Rough figures, taken from calculations and perturbed at random

{"formula": "Si2N2O", "sg": "Cmc21", "case": "C at a site normally held by N and one P atom in place of a host Si atom on neighbouring sites", "xc": "approximate HSE06", "+1/0 charge-state transition energy above the VBM [eV]": 0.85}
{"formula": "monoclinic ZrO2", "sg": "P21/c", "case": "nearest-neighbor pair of Y at a Zr site and a N atom occupying an O site", "xc": "approximate HSE06", "+1/-2 thermodynamic level (from VBM) [eV]": 2.3}
{"formula": "Hf0.5Zr0.5O2 in hafnia's polar orthorhombic form, with Hf and Zr in alternate (001) planes", "case": "first-neighbour pair formed by a single F atom replacing O and C on the O sublattice", "xc": "approximate HSE06", "remark": "the host may rearrange around C_O–F_O(+5)", "ε(+5/+3) − E_V [eV]": 3.19}
{"formula": "wurtzite AlN", "sg": "P63mc", "case": "nearest-neighbour configuration of the Al vacancy and Ca substituting for Al", "xc": "approximate HSE06", "remark": "Ca_Al–v_Al(+1) can rearrange into a lower defect; the host may rearrange around Ca_Al–v_Al(+1); the host may rearrange around Ca_Al–v_Al(0); Ca_Al–v_Al can rearrange into a lower defect", "transition level above valence band (+1/0) [eV]": 1.55}
{"formula": "m-HfO2", "case": "N_O substitution", "xc": "approximate HSE06", "remark": "N_O(+5) may not be converged", "ε(+5/+4) − E_V [eV]": 0.13}
{"formula": "α-quartz SiO2", "case": "As at a site normally held by Si with substitutional Sn on the Si site as its nearest neighbour", "xc": "approximate HSE06", "remark": "the host may rearrange around As_Si–Sn_Si(-1)", "ε(+1/-1) referenced to the valence band edge [eV]": 4.12}
{"formula": "alpha-Al2O3", "case": "nearest-neighbour pair of La at a site normally held by Al and substitutional Y on the Al site", "xc": "approximate HSE06", "0/-1 level, VBM-referenced [eV]": 7.99}
{"formula": "quartz-type GeO2", "case": "F on O's site next to a vacancy of Ge", "xc": "approximate HSE06", "remark": "F_O–v_Ge can rearrange into a lower defect", "thermodynamic 0/-1 level above the valence band [eV]": 2.92}
{"formula": "silicon", "case": "nearest-neighbour configuration of the Au_Si substitutional defect and C occupying one Si site", "xc": "approximate HSE06", "remark": "at or just beyond a band edge in HSE06", "ε(-1/-2) referenced to the valence band edge [eV]": 1.52}
{"formula": "2H-WS2", "sg": "P63/mmc", "case": "vacancy of W next to interstitial H", "xc": "approximate HSE06", "remark": "v_W–H_i(-3) may not be converged; at or just beyond a band edge in HSE06", "(-2/-3) level measured from the valence band maximum [eV]": 1.49}
{"formula": "hexagonal BN", "case": "single O atom replacing N directly beside Mg substituting for B", "xc": "approximate HSE06", "E(0/-1) − E_VBM [eV]": 5.17}
{"formula": "CuAu-I ordered InGaAs2", "case": "first-neighbour pair formed by substitutional Si on the In site and the In monovacancy, an ordered alloy", "xc": "approximate HSE06", "transition level above valence band (-1/-2) [eV]": 0.37}